Machine-learning estimates, not calculations

PtSe₂(0001) (P-3m1)/4H SiC(0001)B stack | surrogate r2SCAN+rVV10 (remark: this method failed a lab check: work of separation) | work of separation W_sep 0.77 J/m²
TmIn₃(100) (Pm-3m)/HfRu(110) (Pm-3m) stack | surrogate r2SCAN+rVV10 | work of separation W_sep 2.93 J/m²